Machine-learning estimates, not calculations

Calculations on the VB2(10-11)/Ta2Ni(110) interface with ML-r2SCAN+rVV10 yield a work of separation of 4.78 J/m². With ML-r2SCAN+rVV10, we obtain for the ThTe(110)/LaSeF(10-10) interface (remark: this method failed a lab check: work of separation) a work of separation of 1 J/m². With ML-r2SCAN+rVV10, we obtain for the hexagonal La(0001)/InGaP2(112) [zincblende (110)] interface (remark: this method failed a lab check: work of separation) a work of separation of 2.29 J/m². Calculations on the Pt(110)/NbPd3(112) interface with ML-r2SCAN+rVV10 yield a work of separation of 4.37 J/m². With ML-r2SCAN+rVV10, we obtain for the Ta2C(01-11)/Ag(110) interface a work of separation of 2.28 J/m². With ML-r2SCAN+rVV10, we obtain for the Rh2O3(100)/MgS(100) interface a work of separation of 2.56 J/m². Calculations on the Sb(0001)/InTe(111) interface with ML-r2SCAN+rVV10 yield a work of separation of 0.76 J/m². Calculations on the CrO2(110)/LaOS(201) interface with ML-r2SCAN+rVV10 (remark: this method failed a lab check: work of separation) yield a work of separation of 1.27 J/m². Calculations on the ZrGe2(010)/hexagonal MoS2(0001) interface with ML-r2SCAN+rVV10 (remark: this method failed a lab check: work of separation) yield a work of separation of 1.02 J/m². With ML-r2SCAN+rVV10, we obtain for the HfB2(10-11)/NbB(010) interface a work of separation of 4.38 J/m². Calculations on P-62m TaN(11-20) on P4/mmm Ba2Nb5O9(001) with ML-r2SCAN+rVV10 yield a work of separation of 2.01 J/m². With ML-r2SCAN+rVV10, we obtain for Re(0001) on TiO2(101) (anatase structure) (remark: this method failed a lab check: a work of adhesion's change between two substrates) a work of separation of 1.29 J/m². Calculations on the CaZn2P2(0001)/Ge(100) interface with ML-r2SCAN+rVV10 yield a work of separation of 0.95 J/m². With ML-r2SCAN+rVV10, we obtain for the TiB2(10-11)/RbTbS2(10-14) interface (remark: this method failed a lab check: work of separation) a work of separation of 1.1 J/m². Calculations on Pm-3m SrHg(110) on Fm-3m Co2MnSi(110) with ML-r2SCAN+rVV10 yield a work of separation of 2.26 J/m². Calculations on the MnGa(001)/PtAl(100) interface with ML-r2SCAN+rVV10 yield a work of separation of 3.18 J/m². With ML-r2SCAN+rVV10, we obtain for the LiTl(110)/CdP2(010) interface (remark: this method failed a lab check: work of separation) a work of separation of 0.99 J/m². Calculations on the HfB2(10-11)/RbSmS2(10-14) interface with ML-r2SCAN+rVV10 (remark: this method failed a lab check: work of separation) yield a work of separation of 1.33 J/m². Calculations on the Ta3N5(001)/CaPtF6(01-12) interface with ML-r2SCAN+rVV10 yield a work of separation of 1.18 J/m². Calculations on the Mg(0001)/Pr(0001) interface with ML-r2SCAN+rVV10 yield a work of separation of 1.55 J/m². With ML-r2SCAN+rVV10, we obtain for the TiAl(001)/monoclinic Al2O3(100) interface (remark: this method failed a lab check: work of separation) a work of separation of 2.2 J/m². With ML-r2SCAN+rVV10, we obtain for the Ti2N(110)/CsBr(110) interface (remark: this method failed a lab check: work of separation) a work of separation of 0.66 J/m². With ML-r2SCAN+rVV10, we obtain for the VTc(110)/GeSe(001) interface (remark: this method failed a lab check: work of separation) a work of separation of 2.32 J/m². Calculations on the BaO2(001)/CuGaSe2(110) interface with ML-r2SCAN+rVV10 yield a work of separation of 0.51 J/m².